Surrogate-model predictions

{"formula": "SnO", "case": "Si interstitial in the +2 charge state, tetragonal", "xc": "ML-predicted HSE06", "migration enthalpy [eV]": 1.07}
{"formula": "garnet Y3Al5O12", "case": "+3 state of Ga(i)", "xc": "ML-estimated r2SCAN", "migration barrier [eV]": 0.87}
{"formula": "GaAs", "case": "Hf in interstitial configuration, q = +2, zinc-blende", "xc": "ML-r2SCAN", "migration barrier [eV]": 1.78}
{"formula": "ZnSe", "sg": "F-43m", "case": "Hf substituting Zn and migrating via a Zn vacancy carrying total charge 0, zinc-blende", "xc": "estimated r2SCAN", "hopping barrier for long-range diffusion [eV]": 1.58}
{"formula": "bulk 2H-WS2", "case": "interstitial Ta atoms carrying total charge +5", "xc": "surrogate r2SCAN", "migration barrier [eV]": 1.41}
{"formula": "CdTe", "case": "interstitial Sn, q = 0, zinc-blende", "xc": "ML-predicted HSE06", "migration barrier [eV]": 0.63}
{"formula": "BAs", "sg": "F-43m", "case": "Si_int [+2], zinc-blende", "xc": "ML-estimated r2SCAN", "diffusion barrier [eV]": 1.65}
{"formula": "LaAlO3", "sg": "R-3c", "case": "Br in interstitial configuration carrying total charge -1, rhombohedral", "xc": "ML-estimated HSE06", "energy barrier for diffusion (excluding formation) [eV]": 1.15}
{"formula": "HfO2", "sg": "P21/c", "case": "B migration by the vacancy mechanism, monoclinic, on Hf's site, paired with a vacancy of Hf, charge -5", "xc": "ML-estimated r2SCAN", "diffusion barrier [eV]": 2.52}
{"formula": "Si", "sg": "Fd-3m", "case": "Sn_Si + V_Si complex with charge +2, diamond-cubic", "xc": "estimated r2SCAN", "rate-limiting migration barrier [eV]": 1.81}
{"formula": "Ge", "case": "Ag in interstitial configuration, q = +2, diamond-cubic", "xc": "ML-estimated r2SCAN", "migration energy [eV]": 0.46}
{"formula": "α-Al2O3", "case": "Se_O + V_O complex carrying total charge 0", "xc": "ML-estimated r2SCAN", "migration barrier [eV]": 4.96}
{"formula": "YF3", "case": "Ca(i) in the +2 charge state, orthorhombic", "xc": "estimated r2SCAN", "long-range migration barrier [eV]": 1.59}
{"formula": "MgO", "sg": "Fm-3m", "case": "Cr on interstitial sites in the +2 charge state, rock-salt", "xc": "ML-HSE06", "diffusion barrier [eV]": 0.73}
{"formula": "GaN", "sg": "P63mc", "case": "vacancy-mediated tungsten diffusion, wurtzite, on Ga's site, paired with a vacancy of Ga, charge -2", "xc": "estimated r2SCAN", "activation energy for migration [eV]": 2.62}
{"formula": "AlN", "sg": "P63mc", "case": "Ta_int with charge +1, wurtzite", "xc": "surrogate HSE06", "long-range migration barrier [eV]": 1.85}
{"formula": "ZnTe", "case": "interstitially diffusing Sn [+2], zinc-blende", "xc": "surrogate r2SCAN", "long-range migration barrier [eV]": 0.93}
{"formula": "SiC", "case": "Fe_Si with a neighbouring V_Si [+3], 3C", "xc": "ML-predicted r2SCAN", "migration barrier [eV]": 5.72}
{"formula": "Si2N2O", "case": "mobile interstitial S with charge +2, orthorhombic", "xc": "surrogate r2SCAN", "rate-limiting migration barrier [eV]": 0.97}
{"formula": "C54 TiSi2", "case": "vacancy-mediated P_Ti (V_Ti partner)", "xc": "ML-predicted r2SCAN", "energy barrier for diffusion (excluding formation) [eV]": 3.88}
{"formula": "wurtzite ZnO", "case": "Nb_Zn + V_Zn complex in charge state +1", "xc": "surrogate r2SCAN", "long-range migration barrier [eV]": 1.72}
{"formula": "AlAs", "sg": "F-43m", "case": "Ge migration by the interstitial mechanism, zinc-blende, charge 0", "xc": "ML-HSE06", "kinetic barrier to long-range diffusion [eV]": 1.01}
{"formula": "Si3N4", "case": "Zn interstitial in the 0 charge state, β-phase", "xc": "ML-predicted r2SCAN", "long-range migration barrier [eV]": 0.14}
{"formula": "Cu2O", "sg": "Pn-3m", "case": "+4 state of mobile interstitial Zr, cuprite", "xc": "ML-r2SCAN", "energy barrier for diffusion (excluding formation) [eV]": 1.04}